Values estimated by a neural network for known or invented materials (not first-principles results):

We ran ML-r2SCAN+rVV10 on the Os(0001)–Ti-terminated Ti2SnC(0001) (211 MAX type) interface and found that its spacing is 2.30 Å.

When NaTcO4 in I41/a is calculated with ML-DFT-HSE06, the predicted least direct gap is 4.27 eV.

We ran ML-DFT-r2SCAN on Sr7AlZn7Ga6 in I-4m2 and found that its permittivity at 633 nm (ε2) is 20.1.

We ran ML-r2SCAN+U shifted to the HSE06 gap on V(FeF4)F in C2/c and found that its onset of direct absorption at 1 per μm is 2.80 eV.